| crystal | symmetry | case | functional | remark | result |
|---|---|---|---|---|---|
| orthorhombic Cu1 O1 Pm1 Se2 Sr1 | Cmcm, #63 | - | ML-r2SCAN | - | electron band mass 0.56 mₑ |
| tetragonal intermetallic Y₂Zn₅Al₃ | P-4m2, #115 | - | ML-r2SCAN | - | formation energy per atom -0.40 eV/atom |
| tetragonal intermetallic ZrAlCo₂Ir₃ | P4/mmm, #123 | - | ML-r2SCAN | - | modulus of rigidity 109 GPa |
| YTi2Ga4 | Pm | - | ML-r²SCAN, quasi-harmonic to first order | - | direction-averaged linear expansion coefficient αL(300 K) computed with the r2SCAN functional 11.7 ppm/°C |
| In₀.₅Zn₀.₃Nb₀.₂O₁.₅₅ glass | - | - | ML-r2SCAN | a learned potential made the glass | zero-frequency dielectric constant 18.2 |
| Zr7SnO16 | P-1 | - | ML-PBEsol+U | - | electronic contribution to the dielectric constant 5.08 |
| amorphous Ta37Mg33Si30 oxide | - | - | an ML model of a learned potential | - | mass density ρm 4.83 g/cc |
| orthorhombic RhNaS₃ (rhodium sodium sulfide) | Pnma, #62 | neutral rhodium-site vacancy, Rh-rich limit | ML-r2SCAN | - | formation energy 2.96 eV |
| monoclinic Mo8 Ru4 Sc5 Si6 V3 | C2/c, #15 | - | ML-r2SCAN | - | compression modulus 200 GPa |
| hafnium lanthanum zirconium oxynitride glass (La/(Hf+La+Zr) = 0.28, Zr/(Hf+La+Zr) = 0.12, N/(N+O) = 0.5) | - | - | ML-r²SCAN+rVV10 | a learned potential made the glass | material density 8.22 g/cc |
| Pt2SiSb | Pmmn | (100) surface | ML-r2SCAN | - | workfunction 4.82 eV |
| triclinic Zn₃GaInSe₆ (zinc gallium indium selenide) | P1, #1 | indium-site vacancy, growth conditions most conducive to defect formation | ML-r²SCAN with HSE06 band edges | further charges may be stable | midgap formation energy 2.08 eV |